HfZr3Tl6O11 (C2/c), at 300 K / ML-r2SCAN / lattice thermal conductivity without isotope scattering 1.36 W m-1 K-1
Gd₂OS₂ (C2/m, No. 12), calculated at 300 K / ML-r²SCAN+rVV10 / lattice thermal conductivity without isotope scattering 4.5 W m-1 K-1
InZnPS (R3m, No. 160), temperature: 300 / ML-r²SCAN+rVV10 / Tr(κL)/3 of the isotopically pure material at 300 K (BTE, r2SCAN functional) 14.7 W m-1 K-1
Rb2KGaSb2 (Ibam), temperature: 300 / ML-r²SCAN+rVV10 / Tr(κL)/3 of the isotopically pure material at 300 K (BTE, r2SCAN functional) 0.87 W m-1 K-1